Machine-learning estimates, not calculations

{"formula": "tetragonal GeO2", "case": "single C interstitial and substitutional Si on the Ge site side by side", "xc": "estimated HSE06", "fixed-charge binding energy (q = 0) [eV]": 0.45}
{"formula": "HfZrO4", "sg": "Pc", "case": "Na on Hf's site next to Ti on Hf's site, an ordered alloy", "xc": "ML-predicted HSE06", "remark": "shallow levels aren't counted", "transition level below conduction band (+1/0) [eV]": 4.85}